Li2Mg2O3 [P21/c] by ML-r2SCAN meta-GGA => electron density of states mass 0.46 m_e
Ra2TbNbSe6 [I4/m] by ML-r2SCAN meta-GGA => electron density of states mass 0.77 m_e
YInO4 [P21/c] by ML-r2SCAN meta-GGA => electron density of states mass 1.11 m_e
YTaPt2Sn2 [Pmn21] by ML-r2SCAN meta-GGA => electron density of states mass 1.37 m_e
CaCdAlSiAs [P1] by ML-r2SCAN meta-GGA => electron density of states mass 0.89 m_e
C7H10FBi3O3S [P-1] by ML-r²SCAN+rVV10 => electron density of states mass 2.63 m_e
La4O3Cl4 [Pmm2] by ML-r²SCAN+U => electron density of states mass 1.85 m_e
Rb4TeO5 [P-1] by ML-r2SCAN meta-GGA => electron density of states mass 0.51 m_e
Rb3Li3Cu2Ru2O9 [P2_1/c] by ML-r2SCAN meta-GGA => electron density of states mass 12.0 m_e
Cr2InAgMoO8 [C2/m] by ML-r²SCAN+U => electron density of states mass 4.5 m_e
Li4Ga3InS8 [R-3m] by ML-r2SCAN meta-GGA => electron density of states mass 0.67 m_e
MnPbCl4F2 [I4] by ML-r2SCAN meta-GGA => electron density of states mass 2.26 m_e
KLa5S8 [I-4] by ML-r2SCAN meta-GGA => electron density of states mass 1.00 m_e
Li2UO4 [Pnma] by ML-r2SCAN meta-GGA => electron density of states mass 21.4 m_e
CaZnOTe [P63mc] by ML-r2SCAN meta-GGA => electron density of states mass 0.35 m_e
NaEu3SiO4Cl3 [Pmna] by ML-r2SCAN meta-GGA => electron density of states mass 0.29 m_e